Rough figures, taken from calculations and perturbed at random.

For a film of largely disordered Cd3Ir on amorphous ZrO2, with 4.5 interfacial O atoms per nm² (remark: a learned potential made the glass), we find the approximate r2SCAN rigid work of separation to be 3.28 J/m².
For Pb in place of Ge or Si at the interface of Ge on Si(001) (0.84×10¹⁴ per cm²), the energy change on moving the impurity from bulk silicon to the interface expected from approximate r2SCAN is -0.06 eV.
Q: What is the approximate r2SCAN metastable (2+/+) double donor level above the valence band for a C substitutional on O in monoclinic HfO2? A: about 2.5 eV.
Question: For a Σ9(221) grain boundary in Ir with Cl for its tight atom, what is the per-defect segregation energy in approximate r2SCAN? Answer: about -1.92 eV.
Checked the approximate r2SCAN migration energy for two-dimensional diffusion in the (1 0 0) plane for Si interstitial migration in O2Zr (No. 14, monoclinic, net charge +4) and got 2.24 eV.
